Calculated results with some random noise added

approximate HSE06 run on bulk hexagonal BN, Ni_i carrying total charge 0 finished: migration barrier (within the (0 0 1) plane) = 0.11 eV